Estimated by a model fitted to DFT

Calculations on Ag$_2$BaGeS$_4$(001) [I$\bar{4}$2m] covered by CuAu$_3$(111) [Pm$\bar{3}$m] with surrogate r²SCAN+rVV10 (remark: this method failed a lab check: work of separation) yield a work per unit area to separate the interface into two free surfaces of 0.9 J m⁻².

Calculations on Im-3m Ta(100) on P-6m2 GaSe(0001) with surrogate r²SCAN+rVV10 (remark: this method failed a lab check: work of separation) yield a work per unit area to separate the interface into two free surfaces of 2.3 J m⁻².

With surrogate r²SCAN+rVV10, we obtain for Ti$_3$AlC(100) [Pm$\bar{3}$m] covered by AcH$_2$(111) [Fm$\bar{3}$m] a work per unit area to separate the interface into two free surfaces of 1.8 J m⁻².

Calculations on MgGeP$_2$(101) [I$\bar{4}$2d] covered by Au(100) [Fm$\bar{3}$m] with surrogate r²SCAN+rVV10 (remark: this method failed a lab check: work of separation) yield a work per unit area to separate the interface into two free surfaces of 1.7 J m⁻².

With surrogate r²SCAN+rVV10, we obtain for CuAlSe$_2$(110) [I$\bar{4}$2d] covered by Ru(0001) [P6$_3$/mmc] (remark: this method failed a lab check: work of separation) a work per unit area to separate the interface into two free surfaces of 1.9 J m⁻².

Calculations on P63mc Ru7B3(10-10) on I4/m Nb5Te4(110) with surrogate r²SCAN+rVV10 yield a work per unit area to separate the interface into two free surfaces of 2.4 J m⁻².

With surrogate r²SCAN+rVV10, we obtain for Ag$_2$GeS$_3$(100) [Cmc2$_1$] covered by Rh(110) [Fm$\bar{3}$m] (remark: this method failed a lab check: work of separation) a work per unit area to separate the interface into two free surfaces of 2 J m⁻².

Calculations on cubic perovskite-structured KMgF$_3$(110) covered by Ir(111) with surrogate r²SCAN+rVV10 (remark: this method failed a lab check: a work of adhesion's change between two substrates) yield a reversible work per unit area to separate the interface into two free surfaces of 0.5 J m⁻².

With surrogate r²SCAN+rVV10, we obtain for R-3m CaCN2(11-20) on Fm-3m AgCl(110) a work per unit area to separate the interface into two free surfaces of 0.7 J m⁻².

Calculations on ScPt(110) [Pm$\bar{3}$m] covered by SiTe$_2$(0001) [P$\bar{3}$m1] with surrogate r²SCAN+rVV10 yield a work per unit area to separate the interface into two free surfaces of 1.8 J m⁻².

Calculations on Im-3m Fe(100) on Pmn21 Te2SO7(010) with surrogate r²SCAN+rVV10 (remark: this method failed a lab check: work of separation) yield a work per unit area to separate the interface into two free surfaces of 0.5 J m⁻².

With surrogate r²SCAN+rVV10, we obtain for Te$_2$O$_5$(001) [P2$_1$] covered by Pt(111) [Fm$\bar{3}$m] (remark: this method failed a lab check: work of separation) a work per unit area to separate the interface into two free surfaces of 1.2 J m⁻².